1. film of LaSe (100) (Fm-3m) on SiC₂N₄ (100) (Pn-3m): ML-r²SCAN+rVV10 shortest interatomic distance across the interface 2.40 Å
2. low-temperature Ag₇PS₆ argyrodite: ML-HSE06 predicted direct gap Eg^dir 1.99 eV
3. C20H26BaF8N4O10 (space group P-1): ML-r²SCAN+rVV10 elastic tensor component C12 12 GPa
4. Fe8As2B3 (space group Pmmn): ML-r2SCAN maximum plasma frequency 2.66 eV
5. PbMg(TeO₃)₂ (space group P2₁2₁2₁): ML-r2SCAN cell volume per atom 15.6 Å3/atom
6. BiCuSe₂ (space group Pnma): ML-r²SCAN shifted to the HSE06 gap with spin–orbit coupling photon energy at which the direct absorption coefficient reaches 10 μm⁻¹ 1.31 eV
7. MgMnRh₄Ge₂ (space group P4/mmm): ML-r2SCAN B 193 GPa
8. Ag2WO4 (space group C2/c), (010) surface, from the bulk band edges: ML-HSE06 E_vac − E_CBM 3.93 eV
9. MgBeSn₂As₄ (space group I-4): ML-r²SCAN+rVV10 and r²SCAN magnitude of the hydrostatic piezoelectric coefficient dh 0.03 pC/N
10. Dy₂(HAsO₃)₃ (space group P6₃/m), temp. 300 K: ML-r2SCAN κL along c 2.25 W/(m·K)
11. NdTeCl (space group P4/nmm): ML-r²SCAN+rVV10 and r²SCAN hole-polaron binding energy Eb 25.5 meV
12. Hf₂ScCu₄Ge₄ (space group Immm): ML-r2SCAN mean imaginary dielectric constant ε₂ due to interband transitions at wavelengths of 800 to 2500 nm 22.7